Within ML-r²SCAN, monoclinic Ni$_{4}$As$_{6}$P$_{2}$PdRu$_{3}$Pt (P2/m, No. 10) is found to have a bulk elastic modulus of 172 GPa.